Estimates, from a fitted model

Columns: ML-estimated highest phonon frequency [cm⁻¹]; ML-estimated bulk modulus B [gigapascals]; ML-estimated atomic volume [Å³ per atom]; ML-estimated shear modulus G [gigapascals]; ML-estimated thermal conductivity κ [W/m·K]
GaTeBrO3: 775, 28.5, 18.22, 17.3, 1.4
Mg0.994Cr0.69Al0.003O5.311: 1093, 29.8, 14.33, 19.4, 3.5
Sn2Mg2TeO8: 808, 99, 12.80, 48.7, 2.4
Ba5Zr2S9: 386, 52, 28.1, 28.2, 0.9
Zr0.6Hf0.4NCl: 647, 47.8, 17.53, 31.9, 5.7
hexagonal ZrSrGe3O9 [P-6c2, No. 188]: 913, 102, 14.53, 42.8, 2.3
Ge0.86Ag0.14: 244, 68, 20.5, 27.3, 15
BeTe6Sn2Co2S: 464, 35.7, 26.0, 19.2, 1.2